Estimates for ideal, clean interfaces

P4132 Nb3Al2C(100) on P-421m BaS3(100) / surrogate r2SCAN+rVV10 (remark: this method failed a lab check: work of separation) / work of separation 2.6 J m⁻²
AlGaAs2 (001) [zincblende (100)] deposited on CuScO2 (11-20) / surrogate r2SCAN+rVV10 / work of separation 1.06 J m⁻²
InSb (100) deposited on SiC2N4 (100) / surrogate r2SCAN+rVV10 / work of separation 1.5 J m⁻²
MnPt (110) deposited on NbB2 (0001) / surrogate r2SCAN+rVV10 / work of separation 4.55 J m⁻²
LaBi (100) deposited on TaC (100) / surrogate r2SCAN+rVV10 / work of separation 1.13 J m⁻²
WB (001) deposited on ScNi2 (100) / surrogate r2SCAN+rVV10 / work of separation 4.48 J m⁻²
GaAs (100) deposited on SrHCl (001) / surrogate r2SCAN+rVV10 / work of separation 0.51 J m⁻²
TaB2 (10-11) deposited on Nb2C (011) / surrogate r2SCAN+rVV10 / work of separation 2.76 J m⁻²
P4/mmm MnAl(201) on C2/c Y2MoO6(010) / surrogate r2SCAN+rVV10 (remark: this method failed a lab check: work of separation) / work of separation 1.77 J m⁻²
MoSi2 (110) deposited on RuO2 (101) / surrogate r2SCAN+rVV10 / work of separation 2.88 J m⁻²
Fm-3m Ca(111) on F-43m AlAs(111)B / surrogate r2SCAN+rVV10 (remark: this method failed a lab check: work of separation) / work of separation 1.98 J m⁻²
Ru (0001) deposited on Cu (111) / surrogate r2SCAN+rVV10 / work of separation 3.92 J m⁻²
NiMnSb (111) deposited on ZrSiS (001) / surrogate r2SCAN+rVV10 / work of separation 1.51 J m⁻²
P4/mmm K2PtCl4(111) on R-3m RbTmS2(10-11) / surrogate r2SCAN+rVV10 / work of separation 0.55 J m⁻²
K(110) on ZrO2-ended BaZrO3(001) (cubic perovskite structure) / surrogate r2SCAN+rVV10 (remark: this method failed a lab check: a work of adhesion's change between two substrates) / work of separation 0.63 J m⁻²
P63/mcm Y5Ge3(10-10) on P-62m SrAs(10-10) / surrogate r2SCAN+rVV10 (remark: this method failed a lab check: work of separation) / work of separation 2.4 J m⁻²
Ge (111) deposited on AgCuS (100) / surrogate r2SCAN+rVV10 / work of separation 1.25 J m⁻²
NbSi2 (0001)–Ru (0001) interface / surrogate r2SCAN+rVV10 (remark: this method has passed no lab check, and failed one on pairs that react) / work of separation 4.84 J m⁻²
Cr(110) on Mo2N(001) (anti-anatase structure) / surrogate r2SCAN+rVV10 (remark: this method has passed no lab check, and failed one on pairs that react) / work of separation 3.97 J m⁻²
β-Co (111) deposited on Ta2Si (112) / surrogate r2SCAN+rVV10 / work of separation 4.61 J m⁻²
Ca3SiO (110) deposited on hexagonal GaN (0001)A / surrogate r2SCAN+rVV10 / work of separation 2.74 J m⁻²
Cmc21 WP2(010) on Cmc21 Cs2Se3(110) / surrogate r2SCAN+rVV10 (remark: this method failed a lab check: work of separation) / work of separation 0.52 J m⁻²
NaInS2 (10-14) deposited on PbSe (100) / surrogate r2SCAN+rVV10 / work of separation 0.39 J m⁻²
hexagonal ZnS (0001)A [4H polytype] deposited on Mg2Si (111) / surrogate r2SCAN+rVV10 / work of separation 0.54 J m⁻²
CaPtF6 (11-20) deposited on LaAsTe (001) / surrogate r2SCAN+rVV10 / work of separation 1.72 J m⁻²
Ag (111) deposited on Cu2CdGeSe4 (001) / surrogate r2SCAN+rVV10 (remark: this method failed a lab check: work of separation) / work of separation 0.86 J m⁻²
Mo2N (001)–Ce (001) interface / surrogate r2SCAN+rVV10 (remark: this method has passed no lab check, and failed one on pairs that react) / work of separation 3.09 J m⁻²
Cu2SnTe3 (010) deposited on HfMo2 (110) / surrogate r2SCAN+rVV10 / work of separation 2.85 J m⁻²
Fm-3m Al(100) on I41/a BaMoO4(001) / surrogate r2SCAN+rVV10 (remark: this method failed a lab check: work of separation) / work of separation 0.71 J m⁻²
Fm-3m MgS(100) on Pnma GeS(001) / surrogate r2SCAN+rVV10 / work of separation 0.35 J m⁻²
ZnSnP2 (100) deposited on ScF3 (100) / surrogate r2SCAN+rVV10 / work of separation 0.69 J m⁻²
NaTmS2 (10-14) deposited on SrTiO3 (110) / surrogate r2SCAN+rVV10 / work of separation 0.86 J m⁻²